Estimates for ideal, clean interfaces

surrogate r2SCAN+rVV10 gives Immm Nb₃B₄(101) on I4/mmm indium(110) a work of separation of 2.59 J/m².

surrogate r2SCAN+rVV10 gives Cr(110) on LiTaO3(11−20) (lithium niobate structure) (remark: this method failed a lab check: a work of adhesion's change between two substrates) a work of separation of 2.08 J/m².

surrogate r2SCAN+rVV10 gives Fm-3m titanium nitride (100) on Im-3m radium(110) a work of separation of 0.8 J/m².

surrogate r2SCAN+rVV10 predicts that I4/mmm zirconium dihydride (101) on Pbcn ditungsten carbide (010) has a work of separation of 3.43 J/m².